Surrogate-model predictions for real and hypothetical materials (not simulated directly).

When Nb4FeSiC2 in P2/m is calculated with ML-r2SCAN meta-GGA, the estimated band gap is 0.00 eV.

We ran ML-r2SCAN and HSE06 on InCoSiS3 in P2_1/c and found that its static dielectric constant is 16.1.